Estimates for ideal, clean interfaces

| Crystal | Theory | Ideal work of separation [J m⁻²] |
|---|---|---|
| P6_3mc MoN (10-10) on Fm-3m PaN (100) | ML-estimated r2SCAN+rVV10 | 3.52 |